Rough figures, taken from calculations and perturbed at random.

If you need the partitioning energy (bulk Si₀.₅Ge₀.₅ minus bulk Si) for Cu as an interstitial at the interface of Si0.5Ge0.5 on Si(110) (1.19×10¹⁴ per cm²) (remark: the alloy is an ordered stand-in), approximate DFT (r2SCAN) gives about 0.21 eV.
Checked the approximate DFT (r2SCAN) partition energy E_part (in In₀.₅Ga₀.₅P − in GaAs) for Sc substituting for Ga or In at the In₀.₅Ga₀.₅P/GaAs(001) interface (at a coverage of 1.56 × 10¹⁴ atoms cm⁻²) and got -0.5 eV.
For reference, the approximate hybrid DFT (HSE06) dopant energy in bulk Ge relative to bulk Si₀.₂₅Ge₀.₇₅ for interstitial Li at the Ge/Si₀.₂₅Ge₀.₇₅(001) interface (at a coverage of 1.59 × 10¹⁴ atoms cm⁻²) (remark: the alloy is an ordered stand-in) is about 0.0 eV.
At the approximate hybrid DFT (HSE06) level, the partitioning energy (bulk Si₀.₅Ge₀.₅ minus bulk Si) for the Si₀.₅Ge₀.₅/Si(110) heterojunction with In on an interfacial Ge or Si site (at a coverage of 1.19 × 10¹⁴ atoms cm⁻²) (remark: the alloy is an ordered stand-in) is -0.3 eV.
The approximate hybrid DFT (HSE06) functional places the partition energy E_part (in Al₀.₂₅Ga₀.₇₅As − in GaAs) for Cu as an interstitial at the interface of Al0.25Ga0.75As on GaAs(001) (1.56×10¹⁴ per cm²) at about -0.09 eV.
[approximate DFT (r2SCAN)] The dopant energy in bulk Si relative to bulk Si₀.₇₅Ge₀.₂₅ for In substituting for Ge or Si at the Si/Si₀.₇₅Ge₀.₂₅(001) interface (at a coverage of 1.66 × 10¹⁴ atoms cm⁻²) (remark: the alloy is an ordered stand-in) is about 0.0 eV.
We report the approximate DFT (r2SCAN) partition energy E_part (in Al₀.₂₅Ga₀.₇₅As − in GaAs) for In in place of Al or Ga at the interface of Al0.25Ga0.75As on GaAs(001) (1.56×10¹⁴ per cm²) as -0.15 eV.
The predicted partitioning energy (bulk Ge minus bulk Si) for the Ge/Si(110) heterojunction with P on an interfacial Ge or Si site (at a coverage of 1.59 × 10¹⁴ atoms cm⁻²), using approximate hybrid DFT (HSE06), is 0.11 eV.
